crystal  space group  method  remark  result
ZnTiF6·6H2O  R-3  ML-r2SCAN and r2SCAN+rVV10  -  electronic permittivity 2.2
2L-MgAl2Se4  -  ML-r2SCAN+rVV10  this method failed a lab check  work of separation 0.23 J/m²
LaAl0.5Sc0.5O3/LaSc0.25Lu0.75O3 on a (001) SrHfO3 substrate  -  an ML model of a dielectric-dependent hybrid + SOC  this method failed a lab check  electron barrier from the first layer into the second 0.6 eV
tetragonal ReNi  P4/mmm  ML-r2SCAN, quasi-harmonic to first order  -  mean linear thermal expansion at 300 K by r2SCAN 7 10⁻⁶/K